# Learned estimates of DFT results for materials that may not exist (not simulated directly)

ML-r²SCAN+rVV10 with HSE06 band edges run on tetragonal MnO2(110)/cubic Si(111) stack, fit 3 finished: ΔEv (MnO2 relative to Si) = -1.0 eV
ML-r²SCAN+rVV10 with HSE06 band edges run on cubic CsF(110)/hexagonal CuAlO2(10-10) stack finished: ΔEv (CsF relative to CuAlO2) = -2.8 eV
ML-r²SCAN+rVV10 with HSE06 band edges run on R-3m KErS2(10-14) on Pnma TlF3(010) (remark: 4f levels left out) finished: ΔEv (KErS2 relative to TlF3) = 3.6 eV
ML-r²SCAN+rVV10 with HSE06 band edges run on cubic ZnS(110)/orthorhombic SiSe2(010) stack finished: ΔEv (ZnS relative to SiSe2) = -0.3 eV
ML-r²SCAN+rVV10 with HSE06 band edges run on trigonal Nd2O3(01-11)/cubic Si(100) stack (remark: 4f levels left out) finished: ΔEv (Nd2O3 relative to Si) = -3.1 eV
ML-r²SCAN+rVV10 with HSE06 band edges run on orthorhombic CaB2O4(001)/cubic CdSe(110) stack finished: ΔEv (CaB2O4 relative to CdSe) = -1.9 eV
ML-r²SCAN+rVV10 with HSE06 band edges run on hexagonal MoSe2(0001)/rhombohedral KLaS2(0001) stack finished: ΔEv (MoSe2 relative to KLaS2) = -0.7 eV
ML-r²SCAN+rVV10 with HSE06 band edges run on tetragonal SrWO4(112)/hexagonal Li3As(0001) stack finished: ΔEv (SrWO4 relative to Li3As) = -4.9 eV
ML-r²SCAN+rVV10 with HSE06 band edges run on tetragonal PbBrF(001)/cubic CuCl(110) stack finished: ΔEv (PbBrF relative to CuCl) = -2.0 eV
ML-r²SCAN+rVV10 with HSE06 band edges run on cubic NaCl(110)/rhombohedral Cs2O(0001) stack finished: ΔEv (NaCl relative to Cs2O) = -5.4 eV
ML-r²SCAN+rVV10 with HSE06 band edges run on orthorhombic BaI2(100)/cubic GaAs(100) stack, fit 2 finished: ΔEv (BaI2 relative to GaAs) = -1.8 eV
ML-r²SCAN+rVV10 with HSE06 band edges run on cubic NaCl(100)/cubic CdS(110) stack finished: ΔEv (NaCl relative to CdS) = -1.9 eV